Machine-learning estimates, not calculations

* wurtzite AlN (P63mc), Na on Al's site next to interstitial O: ML-predicted DFT-HSE06 (remark: shallow levels aren't counted) (0/+) CTL above the VBM 0.56 eV
* bixbyite Y2O3, defect pair of the Li interstitial and the Cu interstitial: surrogate DFT-HSE06 (remark: shallow levels aren't counted) (0/2+) CTL above the VBM 4.45 eV
* 4H-SiC, defect pair of Ti on the Si site and O on the Si site: surrogate DFT-HSE06 binding energy of the complex (positive if bound) for O_{Si} (q = +2) + Ti_{Si} (q = 0) → (O_{Si}-Ti_{Si}) (q = +2) 0.42 eV
* Si, defect pair of the Cl interstitial and a substitutional Zn impurity: ML-predicted DFT-HSE06 binding energy of the complex (positive if bound) for Zn_{Si} (q = -1) + Cl_{i} (q = +1) → (Zn_{Si}-Cl_{i}) (q = 0) 1.36 eV
* cubic C (Fd-3m), defect pair of the Co interstitial and a substitutional Sn impurity: estimated DFT-HSE06 binding energy of the complex (positive if bound) for Sn_{C} (q = 0) + Co_{i} (q = +1) → (Sn_{C}-Co_{i}) (q = +1) -0.07 eV
* low quartz (SiO2), defect pair of the H interstitial and Ca on the Si site: ML-predicted DFT-HSE06 (remark: shallow levels aren't counted) (3−/−) CTL above the VBM 7.53 eV
* zinc-blende SiGe (F-43m), As on Ge's site next to I on Ge's site, an ordered alloy: surrogate DFT-HSE06 binding energy of the complex (positive if bound) for As_{Ge} (q = +1) + I_{Ge} (q = +1) → (As_{Ge}-I_{Ge}) (q = +2) -0.02 eV
* monoclinic ZrO2 (P21/c), Ge on Zr's site next to Li on Zr's site: ML-estimated DFT-HSE06 (remark: shallow levels aren't counted) (3−/−) CTL above the VBM 1.87 eV
* monoclinic HfZrO4 (Pc), defect pair of Ga on the Zr site and F on the O site, an ordered alloy: ML-estimated DFT-HSE06 binding energy of the complex (positive if bound) for F_{O} (q = +1) + Ga_{Zr} (q = 0) → (F_{O}-Ga_{Zr}) (q = +1) 0.26 eV
* bixbyite In2O3, Al_{i} diffusion, 1+ charge state: ML-estimated DFT-r2SCAN migration barrier 1.39 eV
* baddeleyite-type HfO2, defect pair of S on the O site and Be on the Hf site: surrogate DFT-HSE06 binding energy of the complex (positive if bound) for Be_{Hf} (q = -2) + S_{O} (q = 0) → (Be_{Hf}-S_{O}) (q = -2) 1.65 eV
* rutile GeO2 (P42/mnm), C on O's site next to S on O's site: estimated DFT-HSE06 (remark: shallow levels aren't counted) (2−/−) CTL below the CBM 0.63 eV
* diamond-cubic Ge (Fd-3m), La on Ge's site next to Te on Ge's site: estimated DFT-HSE06 binding energy of the complex (positive if bound) for neutral defects 1.61 eV
* beta-Ga2O3 (C2/m), defect pair of the Li interstitial and Cl on the O site: estimated DFT-HSE06 binding energy of the complex (positive if bound) for Cl_{O} (q = +1) + Li_{i} (q = +1) → (Cl_{O}-Li_{i}) (q = +2) -0.35 eV
* rhombohedral LaAlO3, defect pair of Zn on the La site and In on the Al site: ML-estimated DFT-HSE06 binding energy of the complex (positive if bound) for In_{Al} (q = 0) + Zn_{La} (q = -1) → (In_{Al}-Zn_{La}) (q = -1) 0.29 eV
* β-Si3N4, defect pair of antisite Si on the N sublattice and Re on the Si site: ML-predicted DFT-HSE06 binding energy of the complex (positive if bound) for Fermi energy at mid-gap 2.02 eV
* zinc-blende GaP (F-43m), interstitial F next to interstitial H: estimated DFT-HSE06 binding energy of the complex (positive if bound) for F_{i} (q = -1) + H_{i} (q = -1) → (F_{i}-H_{i}) (q = -2) -0.17 eV
* TiN, vacancy-assisted diffusion of substitutional silver on nitrogen sites: estimated DFT-r2SCAN migration barrier 3.67 eV
* MgO (Fm-3m), Hf on Mg's site next to Na on Mg's site: ML-DFT-HSE06 (remark: shallow levels aren't counted) acceptor ionization energy (−/0) 6.14 eV
* cubic Sc2O3 (Ia-3), Ge on Sc's site next to Hf on Sc's site: ML-predicted DFT-HSE06 (remark: shallow levels aren't counted) (0/2+) CTL above the VBM 3.73 eV
* garnet Y3Al5O12, Br_{i} diffusion, 1+ charge state: estimated DFT-r2SCAN migration barrier 1.06 eV
* alpha-Al2O3 (R-3c), defect pair of the H interstitial and K on the Al site: ML-predicted DFT-HSE06 binding energy of the complex (positive if bound) for K_{Al} (q = -2) + H_{i} (q = +1) → (K_{Al}-H_{i}) (q = -1) 1.74 eV
* wurtzite ZnO (P63mc), C on O's site next to C on Zn's site: estimated DFT-HSE06 (remark: shallow levels aren't counted) donor ionization energy (0/+) 0.3 eV
* zinc-blende ZnSe (F-43m), Mo on Zn's site next to interstitial F: ML-estimated DFT-HSE06 binding energy of the complex (positive if bound) for Fermi energy at mid-gap 0.65 eV